These calculated values have been blurred a little, so none is exact.

The approximate DFT (r2SCAN) data give the ΔG_seg (bulk → GB) for Nb-doped Al at 500 K as about -0.3 eV.
For a NbP(103) (I4₁md) contact on YOF(0001) (R-3m) (remark: this method failed a lab check: a barrier's change between two metals on one substrate), the Ec − EF at the interface expected from approximate r2SCAN+rVV10 with HSE06 band edges is 2.8 eV.
In approximate DFT (r2SCAN), the energy of segregation to the interface from within InP associated with interfacial N occupying As or P lattice sites in the In₀.₅Al₀.₅As/InP(001) heterostructure (0.72×10¹⁴ atoms/cm²) is about -0.3 eV.
With exchange and correlation described by approximate r2SCAN+rVV10 with HSE06 band edges, the conduction band offset of the top layer with respect to the bottom layer for a phosphorene/antimonene van der Waals heterostructure is about -0.6 eV.
If approximate hybrid DFT (HSE06) is used for N on O's site next to Si on Sc's site in cubic Sc2O3 (Ia-3), the resulting donor ionization energy (+/0) is 3.9 eV.
Density functional theory with approximate DFT (r2SCAN) puts the minimum segregation energy for Mn-doped Mo at 800 K at -0.9 eV.
Approximate DFT (r2SCAN) ΔG_seg (bulk → GB) for Tc in Au at 500 K: about -0.17 eV.
Q: What is the approximate DFT (r2SCAN) highest saddle-point energy for solute jumps for silver-vacancy-assisted migration of silver-site ruthenium in Ag? A: about 1.41 eV.
